Estimates, from a fitted model

ML-estimated band gap E_g [eV]
Cu0.92Li0.08F2: 3.65
In2Si4Ir4Au: 0.67
Cu0.32Bi1.7In0.3Se3: 0.66
Ti0.9V0.1O2: 2.80
Co0.9Sr0.1F2: 5.02
cubic C0.95Au0.05 (Fd-3m): 1.58
NaAlH3.16Br0.84: 5.21
La2TeS2: 2.42
SnNiO3: 2.75
Ho1.88Gd0.12Ti2O7: 3.71
CsRb2EuCl6: 3.08
Gd1.9Lu0.1Te4O11: 3.78
hexagonal CaZnSeO (P6_3mc): 3.46
RbSbTeO6: 2.92
Sn1.84Si0.16S3: 1.49
Sb1.5Bi0.5MoO6: 2.30